ordered Ca0.5Sr0.5AgSF (space group #99) | ML-DFT (r2SCAN) (remark: without LO-TO splitting) | highest zone-center phonon frequency: 339 cm-1